Learned estimates of DFT results for real and hypothetical materials.

Ca<sub>3</sub>GeIn<sub>3</sub>Mg<sub>6</sub>Sn in P6<sub>3</sub>
functional: ML-r²SCAN
bulk modulus: 43 GPa

SSiY in P31m, neutral S monovacancy, S-rich
functional: ML-r²SCAN
formation energy: 4.2 eV